compound & symmetry & functional & optical reflectivity R at 450 nm [%] \\
\hline
rhodium gallium silicide Rh$_{6}$Ga$_{5}$Si & Immm & ML-r2SCAN & 46.1 \\